Estimated by a model fitted to DFT

zinc-blende InP (space group F-43m), complex of a single Fe interstitial and As substituting for In at nearest-neighbour separation
functional: ML-estimated HSE06
neutral complex dissociation energy: 0.58 eV

tungstenite (WS2) (space group P63/mmc), nearest-neighbour pair of an extra F atom between lattice sites and the Ti_W substitutional defect
functional: estimated HSE06
binding energy at E_F = the conduction band's bottom: -0.77 eV

4H-SiC, substitutional Ag on the C site next to the O-on-C substitution
functional: surrogate HSE06
binding energy in the neutral charge state: 3.63 eV

diamond cubic Si (space group Fd-3m), substitutional Pt on the Si site adjacent to Cr at an interstitial site
functional: estimated HSE06
binding energy for all-neutral constituents: 1.62 eV

monoclinic HfO2, extra Ni atom between lattice sites next to Zr substituting for Hf
functional: estimated HSE06
E_B (neutral): 0.11 eV

2H-WSe2, single Se interstitial next to Al on the W sublattice
functional: ML-HSE06
neutral-state association energy: 0.51 eV

zinc-blende CdTe, complex of gallium at a cadmium site and yttrium in place of one cadmium atom
functional: estimated HSE06
binding energy associated with Ga_Cd(+1) + Y_Cd(+1) → Ga_Cd–Y_Cd(+2): -0.2 eV

cubic BN, iodine on the nitrogen site paired with a Mg_B substitution
functional: ML-predicted HSE06
fixed-charge binding energy (q = +1): 2.1 eV

beta-Si3N4 (space group P63/m), 1NN complex of the Si-on-N substitution with Fe at a site normally held by Si
functional: ML-HSE06
energy released by the reaction Fe_Si(-1) + Si_N(-1) → Fe_Si–Si_N(-2): 0.72 eV

diamond-cubic Ge (space group Fd-3m), gold replacing a germanium atom next to a sodium atom at an interstitial site
functional: ML-predicted HSE06
binding energy (positive if they attract) (between neutral defects): 1.05 eV

zinc-blende GaAs, Ba on Ga's site next to Li on Ga's site
functional: ML-HSE06
charge-neutral pair binding energy: 1.08 eV

wurtzite GaN, single Mg atom replacing Ga next to one H atom in an interstitial position
functional: surrogate HSE06
binding energy (positive if they attract) (Fermi level at mid-gap): 1.12 eV

2H-MoS2 (space group P63/mmc), extra Ni atom between lattice sites paired with P substituting for S at nearest-neighbour distance
functional: ML-estimated HSE06
pair binding energy at total charge 0: 0.67 eV

CuAu-I ordered InGaAs2, nearest-neighbor pair of sulfur on the arsenic site and potassium replacing an indium atom, an ordered alloy
functional: ML-predicted HSE06
stabilization energy of the pair in K_In(-1) + S_As(+1) → K_In–S_As(0): 0.94 eV

diamond, C interstitial beside substitutional K on the C sublattice
functional: ML-estimated HSE06
energy gain upon K_C(-2) + C_i(0) → K_C–C_i(-2): 3.83 eV

beta-Ga2O3, nearest-neighbour pair of C substituting for Ga and Si on the Ga sublattice
functional: ML-estimated HSE06
binding energy of the complex formed via C_Ga(+1) + Si_Ga(+1) → C_Ga–Si_Ga(+2): 0.09 eV

HfZrO4 (space group Pc), La-on-Hf substitution as a nearest neighbour of Na at an interstitial site, an ordered alloy
functional: estimated HSE06
binding energy associated with La_Hf(-1) + Na_i(-1) → La_Hf–Na_i(-2): 0.3 eV

α-SnO (space group P4/nmm), one Hf atom in place of a host Sn atom as a nearest neighbour of substitutional In on the Sn site
functional: ML-HSE06
binding energy at E_F = the valence band's top: 0.04 eV

monoclinic ZrO2 (space group P21/c), substitutional Si on the Zr sublattice next to a N interstitial
functional: estimated HSE06
binding energy at E_F = the host's own trapped hole's level: 2.29 eV

zinc-blende SiGe (space group F-43m), first-neighbour pair formed by substitutional C on the Si site and Hf on the Si sublattice, an ordered alloy
functional: surrogate HSE06
binding energy (positive if they attract) (between neutral defects): 0.23 eV

rutile SnO2, Mo on Sn's site next to interstitial N
functional: ML-HSE06
binding energy (attraction positive) for Mo_Sn(+2) + N_i(+3) → Mo_Sn–N_i(+5): -1.81 eV

wurtzite ZnO (space group P63mc), Hf on Zn's site next to Y on Zn's site
functional: ML-estimated HSE06
binding energy for Hf_Zn(+2) + Y_Zn(+1) + e⁻ → Hf_Zn–Y_Zn(+2): -0.54 eV

rhombohedral LaAlO3, complex of interstitial Fe and the As-on-O substitution at nearest-neighbour separation
functional: estimated HSE06
equilibrium binding energy at the conduction band's bottom: 0.5 eV

cuprite Cu2O, Al occupying one Cu site next to a single Mn interstitial
functional: surrogate HSE06
binding energy for E_F pinned at the valence band's top: -1.92 eV

hexagonal La2O3, C on La's site next to Mn on La's site
functional: ML-estimated HSE06
energy gain upon C_La(-1) + Mn_La(-2) → C_La–Mn_La(-3): 0.95 eV

low quartz (SiO2), single B atom replacing Si as a nearest neighbour of an extra O atom between lattice sites
functional: estimated HSE06
binding energy, neutral complex from neutral partners: 1.99 eV

MgO (space group Fm-3m), Cd at a Mg site paired with substitutional Te on the O sublattice
functional: surrogate HSE06
stabilization energy of the pair in Cd_Mg(0) + Te_O(+1) → Cd_Mg–Te_O(+1): 0.46 eV

corundum (Al2O3), Fe_Al-Se_O pair
functional: surrogate HSE06
pair binding energy (Fe_Al(+1) + Se_O(+2) → Fe_Al–Se_O(+3)): 0.51 eV

C-type Y2O3, Zn occupying one Y site next to Ge substituting for Y
functional: ML-estimated HSE06
neutral complex dissociation energy: 3.88 eV

wurtzite AlN, Sn replacing an Al atom next to a H_i interstitial
functional: ML-HSE06
binding energy of the -2 complex: -0.09 eV

bixbyite In2O3 (space group Ia-3), Ga at a site normally held by In paired with interstitial N at nearest-neighbour distance
functional: ML-HSE06
fixed-charge binding energy for Ga_In(0) + N_i(+3) → Ga_In–N_i(+3): 0.84 eV

ZnTe (space group F-43m), arsenic replacing a zinc atom paired with carbon at a zinc site
functional: ML-HSE06
binding energy in the neutral charge state: 0.45 eV